{"formula": "Al₂CF₂", "sg": "P3̄m1, No. 164", "case": "cobalt atom occupying a carbon lattice site (CoC), in the growth environment that most promotes this defect", "xc": "ML-r2SCAN+rVV10 with HSE06 band edges", "remark": "further charges may be stable", "formation energy with the Fermi level at midgap [eV]": 3.35}
{"formula": "Bi3InO6", "sg": "R-3", "case": "Mn on In's site, in the growth that favours it most", "xc": "ML-r2SCAN with HSE06 band edges", "remark": "further charges may be stable", "formation energy with the Fermi level at midgap [eV]": -0.16}
{"formula": "LiAlSi2O6", "sg": "C2/c", "case": "V on Li's site, in the growth that favours it most", "xc": "ML-r2SCAN with HSE06 band edges", "remark": "further charges may be stable", "formation energy with the Fermi level at midgap [eV]": 0.90}
{"formula": "PbMo3Se8", "sg": "P-6m2", "case": "Mo vacancy, in the growth that favours it most", "xc": "ML-r2SCAN+rVV10 with HSE06 band edges", "remark": "further charges may be stable", "formation energy with the Fermi level at midgap [eV]": 2.90}
{"formula": "BiSb₇Te₁₂", "sg": "C2/m, No. 12", "case": "gallium atom occupying a bismuth lattice site (GaBi)", "xc": "an ML model of the study of a defect (r2SCAN+rVV10, against HSE06's band edges)", "remark": "further charges may be stable", "formation energy of the defect with the Fermi level at mid-gap, under growth conditions that favour it [eV]": 0.13}
{"formula": "rubidium zirconium molybdenum oxide Rb₄ZrMo₄O₁₆", "sg": "C2/c, No. 15", "case": "oxygen self-interstitial (Oᵢ), in the growth environment that most promotes this defect", "xc": "ML-r2SCAN with HSE06 band edges", "remark": "further charges may be stable", "formation energy with the Fermi level at midgap [eV]": 2.04}
{"formula": "Ag2Ga2Se3S", "sg": "C2", "case": "Br on S's site, in the growth that favours it most", "xc": "ML-r2SCAN with HSE06 band edges", "remark": "further charges may be stable", "formation energy with the Fermi level at midgap [eV]": 0.79}
{"formula": "thulium lutetium oxide Tm₅Lu₃O₁₂", "sg": "R3̄, No. 148", "case": "oxygen self-interstitial (Oᵢ), in the growth environment that most promotes this defect", "xc": "ML-r2SCAN with HSE06 band edges", "remark": "further charges may be stable", "formation energy with the Fermi level at midgap [eV]": 0.31}
{"formula": "LiDyTe2", "sg": "R-3m", "case": "interstitial H", "xc": "an ML model of the study of a defect (r2SCAN+rVV10, against HSE06's band edges)", "remark": "further charges may be stable", "formation energy of the defect with the Fermi level at mid-gap, under growth conditions that favour it [eV]": 1.80}
{"formula": "BiNbO4", "sg": "Pnna", "case": "interstitial In", "xc": "an ML model of the study of a defect (r2SCAN, against HSE06's band edges)", "remark": "further charges may be stable", "formation energy of the defect with the Fermi level at mid-gap, under growth conditions that favour it [eV]": 1.00}
{"formula": "α-BiTaO₄", "case": "interstitial hydrogen (Hᵢ)", "xc": "an ML model of the study of a defect (r2SCAN, against HSE06's band edges)", "remark": "further charges may be stable", "formation energy of the defect with the Fermi level at mid-gap, under growth conditions that favour it [eV]": 0.17}
{"formula": "K₄CdAsP", "sg": "P1̄, No. 2", "case": "missing arsenic atom (VAs), in the growth environment that most promotes this defect", "xc": "ML-r2SCAN+rVV10 with HSE06 band edges", "remark": "further charges may be stable", "formation energy with the Fermi level at midgap [eV]": 0.54}
{"formula": "GeS2", "sg": "P42/nmc", "case": "Ge on S's site, in the growth that favours it most", "xc": "ML-r2SCAN+rVV10 with HSE06 band edges", "remark": "further charges may be stable", "formation energy with the Fermi level at midgap [eV]": 1.39}
{"formula": "Zn3TeSe2", "sg": "Cc", "case": "F on Te's site, in the growth that favours it most", "xc": "ML-r2SCAN+rVV10 with HSE06 band edges", "remark": "further charges may be stable", "formation energy with the Fermi level at midgap [eV]": 1.49}
{"formula": "AlAsO4", "sg": "P21/c", "case": "Sn on As's site, in the growth that favours it most", "xc": "ML-r2SCAN with HSE06 band edges", "remark": "further charges may be stable", "formation energy with the Fermi level at midgap [eV]": 1.76}
{"formula": "terbium erbium silver sulfide TbErAg₂S₄", "sg": "Cmm2, No. 35", "case": "missing sulfur atom (VS), in the growth environment that most promotes this defect", "xc": "ML-r2SCAN with HSE06 band edges", "remark": "further charges may be stable", "formation energy with the Fermi level at midgap [eV]": 2.75}